Compound, Symmetry, Method, Total intensity of the IR-active modes [km/mol]
trigonal FrCaBe₂B₂O₆F, P3̄1c, ML-r2SCAN, 9768